A fitted model's guesses for possibly hypothetical materials:

ML-r2SCAN+rVV10 run on a-Ga–As–Te–Se (14 at.% Ga, 37 at.% As, 35 at.% Te and 14 at.% Se) (remark: a learned potential made the glass) finished: tensile modulus = 23.2 GPa
ML-r2SCAN+rVV10 run on amorphous Si88Ta12 oxide (remark: a learned potential made the glass) finished: tensile modulus = 67 GPa